Machine-learning estimates for materials that may not exist.

When Sr2Nb2O7 (space group Cmcm, orthorhombic) is calculated with ML-r2SCANh (remark: without LO-TO splitting), the highest phonon wavenumber at q = 0 (without LO–TO splitting) is 882 cm^-1.